Calculated results with some random noise added

Crystal & Symmetry & System & Method & Remark & Result \\
\hline
Y2O3 & Ia-3 & interstitially diffusing Al in charge state +1, bixbyite & approximate HSE06 & - & rate-limiting migration barrier (in all three dimensions) 0.72 eV \\
bcc Nb & - & substitutional Sn on the Nb sublattice diffusing with a Nb vacancy & approximate r2SCAN & - & activation energy for migration (in all three dimensions) 1.3 eV \\
Si2N2O & Cmc21 & migration of interstitial Ni, orthorhombic, charge +1, unpaired electrons: 1 & approximate r2SCAN & - & migration barrier (along [0 0 1]) 0.34 eV \\
Al2O3 & C2/m & Sn_Al with a neighbouring V_Al in the -2 charge state, θ-phase & approximate HSE06 & The r2SCAN search in the smaller supercell gave a path whose top lies 0.3 eV above this path's highest saddle in that same cell & kinetic barrier to long-range diffusion (along [0 1 0]) 2.26 eV \\
ZrSiO4 & I41/amd & interstitial As atoms carrying total charge +3, zircon-type & approximate r2SCAN & - & migration barrier (along [0 0 1]) 1.03 eV \\
SiC & F-43m & Te migration by the vacancy mechanism, 3C, on Si's site, paired with a vacancy of Si, charge +1, unpaired electrons: 1 & approximate HSE06 & - & migration energy (in all three dimensions) 6.46 eV \\
La2O3 & P-3m1 & interstitial cobalt diffusion, hexagonal, charge +1, unpaired electrons: 2 & approximate r2SCAN & - & diffusion barrier (within the (0 0 1) plane) 0.95 eV \\
HfSiO4 & I41/amd & interstitial zinc diffusion, zircon-type, charge +2 & approximate r2SCAN & - & kinetic barrier to long-range diffusion (along [0 0 1]) 0.24 eV \\